A fitted model's guesses for materials that may not exist.

| crystal | space group | theory | remark | top zone-centre optical mode [cm-1] |
|---|---|---|---|---|
| HgCa₃Te₄ | Cmc2₁, no. 36 | ML-r2SCAN+rVV10 | without LO-TO splitting | 204 |
| C₈H₇N₃ | P4/mcc, no. 124 | ML-r2SCAN meta-GGA | without LO-TO splitting | 3333 |